Estimates for ideal, clean interfaces

At the surrogate r2SCAN+rVV10 level, CdP2 (100) [Pna2_1] deposited on BaSnF6 (01-12) [R-3] shows an ideal work of separation of 0.37 J m⁻².

At the surrogate r2SCAN+rVV10 level, HfIr3 (111) [Pm-3m] deposited on SrHg (110) [Pm-3m] shows an ideal work of separation of 2.5 J m⁻².

According to surrogate r2SCAN+rVV10, the SnO2 (110) (rutile structure)–Ba (110) interface (remark: this method failed a lab check: a work of adhesion's change between two substrates) has an ideal work of separation of 2.44 J m⁻².

According to surrogate r2SCAN+rVV10, the Zr-terminated CaZrO3 (010) (orthorhombic perovskite structure)–Al (001) interface (remark: this method failed a lab check: a work of adhesion's change between two substrates) has an ideal work of separation of 1.36 J m⁻².

According to surrogate r2SCAN+rVV10, MoSi2 (110) [I4/mmm] deposited on AgScSe2 (10-10) [P-3m1] (remark: this method failed a lab check: work of separation) has an ideal work of separation of 1.55 J m⁻².

At the surrogate r2SCAN+rVV10 level, Rh2O3 (010) [Pbcn] deposited on NaAlF4 (010) [Cmcm] shows an ideal work of separation of 0.43 J m⁻².

At the surrogate r2SCAN+rVV10 level, CuTe (001) [Pmmn] deposited on TaB (010) [Cmcm] shows an ideal work of separation of 2.35 J m⁻².

At the surrogate r2SCAN+rVV10 level, Pnma LaLuO3(100) on Fm-3m LiF(100) shows an ideal work of separation of 0.63 J m⁻².